Learned estimates of DFT results.

| compound | symmetry | functional | plasma frequency along the direction where it is lowest [eV] |
|---|---|---|---|
| Ba₃Mg₅In₂Sb₇ | P3̄m1, trigonal | ML-r2SCAN+rVV10 | 0.29 |
| CuPtS | R3̄m, rhombohedral | ML-r2SCAN+rVV10 | 2.98 |
| Hf₅PtZn₄ | P4/mmm, tetragonal | ML-DFT-r2SCAN | 1.92 |
| Mn2Fe2Pt | C2/m | ML-DFT-r2SCAN | 3.25 |
| Zr₂Cu₃AuNi₂ | P3m1, trigonal | ML-DFT-r2SCAN | 2.63 |
| CaScAg₂Al | P3̄m1, trigonal | ML-DFT-r2SCAN | 2.81 |
| Ba₁₂Sc₁₂In₄Cu₅Pd₃ | Immm, orthorhombic | ML-DFT-r2SCAN | 0.90 |
| LaSrAu | P4/mmm | ML-DFT-r2SCAN | 2.94 |
| KNiUSe3 | Cmcm | ML-r2SCAN+rVV10 | 0.08 |
| RhPtFe₄ | C2/m, monoclinic | ML-DFT-r2SCAN | 5.56 |
| Ta₄Nb₃Pt | P4/mmm, tetragonal | ML-DFT-r2SCAN | 4.62 |
| TiMnMg4 | P-3m1 | ML-DFT-r2SCAN | 2.47 |